Within ML-HSE06, a copper dopant on an aluminum site in cubic Ca₃Al₂Si₃O₁₂ (space group Ia-3d, No. 230) (remark: further charges may be stable) is found to have a trap level E_t − E_v (0/1-) of 2.43 eV.

Li on Zn's site in CdZn3Te4 (space group P-43m) was studied in ML-HSE06 (remark: further charges may be stable), where its trap level E_t − E_v (0/1-) equals 0.06 eV.

A manganese dopant on a rubidium site in monoclinic Rb₃Sr₂TaO₆ (space group C2/m, No. 12) was studied in ML-r2SCAN with HSE06 band edges (remark: further charges may be stable), where its trap level E_t − E_v (0/1-) equals 4.38 eV.

A dysprosium dopant on a zirconium site in monoclinic Zr₃O₃N₂ (space group Cm, No. 8) was studied in ML-HSE06 (remark: further charges may be stable; 4f levels left out), where its trap level E_t − E_v (0/1-) equals 0.33 eV.

Within ML-r2SCAN with HSE06 band edges, Li on Mg's site in Mg2Si (space group Fm-3m) (remark: further charges may be stable) is found to have a trap level E_t − E_v (0/1-) of 0.01 eV.

P on S's site in Ba13Hf5S26 (space group Cmm2) was studied in ML-r2SCAN with HSE06 band edges (remark: further charges may be stable), where its trap level E_t − E_v (0/1-) equals 0.96 eV.

Within ML-r2SCAN with HSE06 band edges, a sulfur-on-boron antisite defect in orthorhombic CuBS₂ (space group Pna2₁, No. 33) (remark: further charges may be stable) is found to have a trap level E_t − E_v (0/1-) of 1.16 eV.

A nitrogen dopant on a sulfur site in tetragonal SrS₃ (strontium trisulfide) (space group P-42₁m, No. 113) was studied in ML-DD-RSH-CAM (remark: further charges may be stable), where its trap level E_t − E_v (0/1-) equals 2.03 eV.